# ML estimates for possibly hypothetical materials (not calculations)

sodium metaborate in I-42d, substitutional Si on the B site by ML-r2SCAN with HSE06 band edges (remark: further charges may be stable) -> (0/−1) CTL above the VBM 6.63 eV
1L h-BN in contact with PtTe2 by ML-r2SCAN+rVV10 -> unrelaxed separation energy per unit area 0.25 J m-2
YVO4 in I41/amd, (100) surface by ML-r²SCAN -> ionisation energy 7.59 eV
amorphous Co-B-Hf (28 at.% B and 3 at.% Hf, balance Co) by ML-r²SCAN (remark: a learned potential made the glass) -> mass density 8.58 g/cm³
Os2VGe in Fm-3m by ML-r²SCAN -> formation energy per atom -0.11 eV atom⁻¹
In0.5Ga0.5As0.75P0.25–In0.5Al0.5As heterointerface on a (001) InP substrate by ML-HSE06 with spin–orbit coupling (remark: this method failed a lab check) -> conduction band offset Ec(In0.5Al0.5As) − Ec(In0.5Ga0.5As0.75P0.25) 0.39 eV
Ru in Au at 800 K by ML-r²SCAN -> free energy of grain boundary segregation -0.11 eV
Gd3Sc5Te12 in Ia-3d, Gd vacancy migration, ion charge: 3, path: the easiest by ML-HSE06 on a learned potential's paths -> migration energy barrier 1.49 eV
Ti3Ga on GaN(10-10) by ML-r²SCAN -> interfacial energy -0.88 J m-2
La2CdRuO6 in R-3 by ML-r2SCAN and HSE06 -> static εr 26.5
CdF2 (111)–Cr (110) interface by ML-r2SCAN+rVV10 with HSE06 band edges -> electron injection barrier 0.17 eV
Ag6GaGe9As12 in I-4 by ML-r²SCAN -> modulus of rigidity 24.1 GPa
CsNa2Sb in Fm-3m, interstitial Na by ML-HSE06 (remark: further charges may be stable) -> (+1/0) CTL above the VBM 1.57 eV
Cu (110) (Fm-3m) on a Cu3NbS4 (110) (P-43m) substrate by ML-r2SCAN+rVV10 with HSE06 band edges (remark: this method failed a lab check) -> electron injection barrier 0.95 eV
Ti3Al on amorphous Al2O3 by ML-r²SCAN (remark: a learned potential made the glass) -> unrelaxed interfacial separation energy per unit area 2.94 J m-2
P63/mmc GaS(0001) on P-3m1 SrMg2As2(0001) by ML-r2SCAN+rVV10 with HSE06 band edges -> valence band offset Ev(GaS) − Ev(SrMg2As2) -1.94 eV
GaSe2 in P1, substitutional Sb on the Se site, at the chemical potential limit most favorable to the defect by ML-r2SCAN+rVV10 with HSE06 band edges (remark: further charges may be stable) -> ΔHf (EF = E_VBM + Eg/2) 1.15 eV
CoAl(110) on GeO2(110) (rutile structure) by ML-r2SCAN+rVV10 (remark: this method failed a lab check) -> work of separation 1.58 J m-2
H33C21SN3O8 in C2/c by ML-HSE06 -> high-frequency dielectric constant 2.56
amorphous Y-Al-Si-O (cation ratio Y:Al:Si = 85:9:6) by ML-r2SCAN+rVV10 (remark: a learned potential made the glass) -> formation energy per atom (E_form) -3.74 eV atom⁻¹
AlGaAs2 covered by Si2Y2O7 by ML-r2SCAN with hybrid band edges (remark: a learned potential made the glass; this method failed a lab check) -> ΔEc (barrier for electrons) 1.89 eV
AlGe3N5 in Pmn21 by ML-r²SCAN -> hole effective mass 1.60 m₀
In2BeSiSe3S in Cm by ML-r²SCAN -> modulus of rigidity 17.4 GPa
ScRh3 (100) (Pm-3m) on a ZrSiO4 (110) (I41/amd) substrate by ML-r2SCAN+rVV10 with HSE06 band edges (remark: this method failed a lab check) -> electron injection barrier 1.77 eV